Task: estimate the ML-r2SCAN result for ClInNZr in P-3m1, no. 164.
Answer: energy of formation -1.37 eV per atom

Task: estimate the ML-r2SCAN+rVV10 result for KTi2OTe2 in P4/mmm.
Answer: energy of formation -1.67 eV per atom